La2NiSe in Cmcm / ML-r2SCAN+rVV10 / density 6.62 g/cm³
As5 Co1 Ga2 in I4/mcm, no. 140 / ML-r2SCAN / lowest plasma frequency 1.62 eV
bct In(110) deposited on orthorhombic ZrSi(001) / ML-r2SCAN+rVV10 / contact potential 0.49 eV
Nb1 Ni2 Pd1 in Pmmn, no. 59 / ML-r2SCAN / elastic constant (C11) 363 GPa
C1 Ca2 La1 Mg1 in P4/mmm, no. 123 / ML-r2SCAN+rVV10 / predicted band gap with spin-orbit coupling 0.00 eV
Ca3 Ga4 Si1 Y2 in P-4m2, no. 115 / ML-r2SCAN / states at Fermi level with spin-orbit coupling 0.459 per eV per atom
AuPd8 in I4/mmm / ML-r2SCAN / interband ε2 (1.25 eV) 31.6
Ca3 O9 Sc2 Te1 in Fdd2, no. 43 / ML-r2SCAN + SOC / r2SCAN gap with the coupling 3.91 eV